A fitted model's guesses (not first-principles results)

rubidium potassium copper phosphide RbKCuP [P21/m, No. 11] by ML-HSE06 → predicted energy gap 1.74 eV